Calculated results with some random noise added

formula	symmetry	case	method	remark	result
silicon	-	extra H atom between lattice sites in the first coordination shell of P occupying one Si site	approximate HSE06	-	binding energy with pair and constituents neutral 1.34 eV
crystalline InGaZnO4, with Ga and Zn ordered in rows	-	Zn on Ga's site next to a vacancy of Ga	approximate HSE06	v_Ga(-2) can rearrange into a lower defect; v_Ga can rearrange into a lower defect	stabilization energy of the pair in Zn_Ga(-1) + v_Ga(-2) → Zn_Ga–v_Ga(-3) -0.54 eV
theta-Al2O3	C2/m	O monovacancy and interstitial H side by side	approximate HSE06	-	binding energy (positive if they attract) (v_O(0) + H_i(-1) → v_O–H_i(-1)) 0 eV
Hf0.5Zr0.5O2 in hafnia's polar orthorhombic form, with Hf and Zr in alternate (001) planes	-	first-neighbour pair formed by one C atom in place of a host O atom and a vacancy on the O sublattice	approximate HSE06	the host may rearrange around C_O–v_O(+6); C_O–v_O(+6) may not be converged; the host may rearrange around C_O(+4)	pair binding energy at total charge +6 -0.47 eV
alpha-quartz SiO2	-	single P atom replacing Si paired with the P_Si substitutional defect at nearest-neighbour distance	approximate HSE06	the host may rearrange around P_Si–P_Si(0)	binding energy associated with P_Si(-1) + P_Si(+1) → P_Si–P_Si(0) 2.66 eV
4H-SiC	-	S at a site normally held by C and the P_C substitutional defect on neighbouring sites	approximate HSE06	-	neutral complex dissociation energy 0.05 eV
germanium	-	complex of As at a site normally held by Ge and substitutional As on the Ge site at nearest-neighbour separation	approximate HSE06	-	binding energy (positive if they attract) (As_Ge(+1) + As_Ge(+1) → As_Ge–As_Ge(+2)) -0.16 eV
cubic Y2O3	Ia-3	Al on Y's site next to N on O's site	approximate HSE06	-	binding energy (positive if they attract) (Al_Y(0) + N_O(+4) → Al_Y–N_O(+4)) 2.25 eV